Neither calculated nor measured, every value below is a machine-learned model's estimate of what the named method would find. Some random noise has been added.

If you need the segregation energy (final minus initial energy as the dopant leaves the semiconductor interior for the best interface site) for a single C atom replacing Si at the WB$_2$/Si(111) interface (remark: an idealized interface), estimated r2SCAN gives -0.9 eV.
Applied to C at a site normally held by Si sitting between the RuO$_2$ film and the SiGe(100) surface (remark: an idealized interface), estimated r2SCAN gives the bulk-to-interface segregation energy as -0.66 eV.
The estimated r2SCAN data give the segregation energy per dopant atom for the B-on-Si substitution at the interface between a-HfO$_2$ and Si(100) (remark: an idealized interface; a learned potential made the glass) as -0.2 eV.
Using estimated r2SCAN, we find that the segregation energy (minimum dopant energy over interface sites minus its energy within the semiconductor) for a single Ni interstitial at the interface that Si(100) forms with ZrGe$_2$ (remark: an idealized interface) is about -1.6 eV.
The segregation energy (energy change on moving the dopant from inside the semiconductor to its most stable interface site) for an interface between Pt and Ge(111) containing F at an interstitial site (remark: an idealized interface), according to estimated r2SCAN, is -0.43 eV.
Estimated minimum segregation energy (interface minus semiconductor interior, at the most favourable site) for the Li/SiGe(100) interface with a single P atom replacing Si (remark: an idealized interface) (estimated r2SCAN): about -1.62 eV.
Estimated r2SCAN bulk-to-interface segregation energy for the F interstitial at the buried interface of Al-covered Si(111) (remark: an idealized interface): -1.64 eV.
Density functional theory with estimated r2SCAN puts the dopant segregation energy for substitutional Te where ScGe meets Si(110) (remark: an idealized interface) at -2.26 eV.
For the minimum segregation energy (interface minus semiconductor interior, at the most favourable site) of alpha-FeSi$_2$ on SiGe(100) with a single Al interstitial at the interface (remark: an idealized interface), estimated r2SCAN yields -3.0 eV.
